Estimates, from a fitted model

props['TiPIr2']['ML-estimated phonon thermal conductivity'] = '4.53 W/(m K)'